compound	functional	remark	result
LaAl0.25Sc0.75O3/Ba0.5Pb0.5TiO3 on SrHfO3(001)	an ML model of a dielectric-dependent hybrid+SOC	this method failed a lab check	electron barrier from LaAl0.25Sc0.75O3 into Ba0.5Pb0.5TiO3 -2.88 eV
KTaO3/Ba0.5Sr0.5TiO3, (001) orientation, at the in-plane lattice constant of CaZr0.5Ge0.5O3	an ML model of a dielectric-dependent hybrid+SOC	this method failed a lab check	electron barrier from KTaO3 into Ba0.5Sr0.5TiO3 -0.03 eV
β-In0.25Ga1.75O3/β-Al1.25Ga0.75O3, (010) orientation, at the in-plane lattice constant of β-Al1.25In0.5Ga0.25O3	an ML model of a dielectric-dependent hybrid+SOC	this method failed a lab check	electron barrier from β-In0.25Ga1.75O3 into β-Al1.25Ga0.75O3 1.49 eV
β-Al0.75Ga1.25O3/β-In2O3 on β-Al1.25In0.5Ga0.25O3(001)	an ML model of a dielectric-dependent hybrid+SOC	this method failed a lab check	electron barrier from β-Al0.75Ga1.25O3 into β-In2O3 -1.74 eV
PbZr0.5Hf0.5O3/CaTiO3, (001) orientation, at the in-plane lattice constant of Ba0.5Pb0.5ZrO3	an ML model of a dielectric-dependent hybrid+SOC	this method failed a lab check	electron barrier from PbZr0.5Hf0.5O3 into CaTiO3 -0.64 eV
β-Al1.25In0.5Ga0.25O3/β-Al0.75In0.5Ga0.75O3, (010) orientation, at the in-plane lattice constant of β-Al1.5In0.5O3	an ML model of a dielectric-dependent hybrid+SOC	this method failed a lab check	electron barrier from β-Al1.25In0.5Ga0.25O3 into β-Al0.75In0.5Ga0.75O3 -0.45 eV
β-Al0.5Ga1.5O3/β-Al0.25In0.25Ga1.5O3, (−201) orientation, at the in-plane lattice constant of β-Al0.75Ga1.25O3	an ML model of a dielectric-dependent hybrid+SOC	this method failed a lab check	electron barrier from β-Al0.5Ga1.5O3 into β-Al0.25In0.25Ga1.5O3 -0.29 eV
β-In0.5Ga1.5O3/β-Al0.75In0.5Ga0.75O3, (010) orientation, at the in-plane lattice constant of β-AlGaO3	an ML model of a dielectric-dependent hybrid+SOC	this method failed a lab check	electron barrier from β-In0.5Ga1.5O3 into β-Al0.75In0.5Ga0.75O3 0.47 eV
β-Al1.25Ga0.75O3/β-Al0.75Ga1.25O3, (−201) orientation, at the in-plane lattice constant of β-Al0.5Ga1.5O3	an ML model of a dielectric-dependent hybrid+SOC	this method failed a lab check	electron barrier from β-Al1.25Ga0.75O3 into β-Al0.75Ga1.25O3 -0.47 eV
La0.5Bi0.5LuO3/Sr0.5Pb0.5HfO3, (001) orientation, at the in-plane lattice constant of YLuO3	an ML model of a dielectric-dependent hybrid+SOC	this method failed a lab check	electron barrier from La0.5Bi0.5LuO3 into Sr0.5Pb0.5HfO3 0.09 eV
β-AlIn0.5Ga0.5O3/β-Al1.5Ga0.5O3, (010) orientation, at the in-plane lattice constant of β-Al0.25Ga1.75O3	an ML model of a dielectric-dependent hybrid+SOC	this method failed a lab check	electron barrier from β-AlIn0.5Ga0.5O3 into β-Al1.5Ga0.5O3 1.51 eV
SrTiO3/LaSc0.75In0.25O3, (001) orientation, at the in-plane lattice constant of Ba0.5Sr0.5HfO3	an ML model of a dielectric-dependent hybrid+SOC	this method failed a lab check	electron barrier from SrTiO3 into LaSc0.75In0.25O3 2.69 eV
Sr0.5Ca0.5Zr0.5Ti0.5O3/AgSbO3, (001) orientation, at the in-plane lattice constant of SrTiO3	an ML model of a dielectric-dependent hybrid+SOC	this method failed a lab check	electron barrier from Sr0.5Ca0.5Zr0.5Ti0.5O3 into AgSbO3 -2.94 eV
PbHf0.5Sn0.5O3/LaGa0.5Sc0.5O3, (001) orientation, at the in-plane lattice constant of K0.5Na0.5TaO3	an ML model of a dielectric-dependent hybrid+SOC	this method failed a lab check	electron barrier from PbHf0.5Sn0.5O3 into LaGa0.5Sc0.5O3 2.77 eV
SrSn0.5Ti0.5O3/PbHf0.5Ti0.5O3, (001) orientation, at the in-plane lattice constant of CaZr0.75Ti0.25O3	an ML model of a dielectric-dependent hybrid+SOC	this method failed a lab check	electron barrier from SrSn0.5Ti0.5O3 into PbHf0.5Ti0.5O3 -0.75 eV
LaLuO3/SrSnO3 on La0.5Y0.5Sc0.75Lu0.25O3(001)	an ML model of a dielectric-dependent hybrid+SOC	this method failed a lab check	electron barrier from LaLuO3 into SrSnO3 -3.36 eV